Estimates, from a fitted model

Columns: ML-estimated bulk modulus [GPa]; ML-estimated Debye temperature [kelvin]
MgMoH<sub>2</sub>S<sub>5</sub>: 18.6 240
SrNi<sub>5</sub>As<sub>2.88</sub>P<sub>0.12</sub>: 122 337
Er2Hf2O7: 175 458
CsFeSiCl<sub>8</sub>: 14.4 177
P2<sub>1</sub>3 Sn(WO<sub>4</sub>)<sub>2</sub>: 74 311
I4/mmm EuFe2As1.81P0.19: 46.7 250
ScLaS3: 79 330
P21/c Nd2S2O: 91 296